This document contains no calculations or measurements, only machine-learned estimates of what each named method would give. Some random noise has been added.

Question: For the Zr_Si substitutional defect with the S interstitial as its nearest neighbour in SiGe, ordered as zinc blende (the real alloy is random), what is the neutral-state binding energy in ML-HSE06? Answer: 1.78 eV.
In the case of the first-neighbour pair formed by interstitial Nb and one N atom in an interstitial position in La2O3, the pair stabilization energy (energy saved by combining two neutral defects into a neutral complex) from ML-HSE06 is 5.1 eV.
Using ML-r2SCAN, we find that the relaxed adhesion energy (work per area to split the interface, minimized over which surface keeps the impurity) for the Ti(0001)/WC-ended ζ-Fe2N-type W2C(110) junction incorporating Mg impurities at 2.5e14 cm⁻² (remark: not checked against measurements) is 4.4 J/m².
Entry for In(101) on ζ-Fe2N-type Mo2C(111) with 12.2 S atoms per square nanometre where the two meet (remark: not checked against measurements): ML-r2SCAN relaxed separation work (lower of the values for leaving the impurity on the film or on the substrate) = 1.29 J/m2.
In the ML-r2SCAN+rVV10 description of Co-ended FeSi-type CoSi(111) covered first with 3.0 N atoms per square nanometre and then with Cu3Au(111) (remark: this method has passed no lab check, and failed one on pairs that react), the film-substrate work of separation (including relaxation, with the impurity remaining on the surface where it is more stable) is 2.0 J/m².
Applied to monazite-type LaPO4(010) covered first with 7.0 atoms of H per square nanometre and then with Rh(001) (remark: not checked against measurements), ML-r2SCAN gives the relaxed work of adhesion as about 0.41 J/m2.
For a complex of one vacancy and three Sb on adjoining lattice sites in Si (remark: all defects neutral), the ML-HSE06 total cluster binding energy is 4.6 eV.
Going by ML-r2SCAN, the impurity-modified work of separation for the Cr(110)/Y2SiO5(001) (X2 oxyorthosilicate structure) interface with 2/3 ML of Mg (remark: not checked against measurements) should be 0.8 J/m².
The predicted relaxed work of adhesion for SrO(001) (rock salt structure) coated with Ag(001), with Mn at 13.6 atoms per nm² at the boundary (remark: this method failed a lab check: a work of adhesion's change between two substrates), using ML-r2SCAN+rVV10, is 2.34 J/m2.
Turning to NiAl(110) on TaB(111) (CrB structure) with Si at 0.50 monolayer coverage where the two meet (remark: not checked against measurements), the ML-r2SCAN relaxed interfacial work of separation amounts to about 1.86 J/m2.
[ML-r2SCAN] The segregation energy per atom (most stable interface position minus a position inside the semiconductor) for interstitial Mn in the interfacial region of HfH2/Si(111) (remark: an idealized interface) is -1.72 eV.
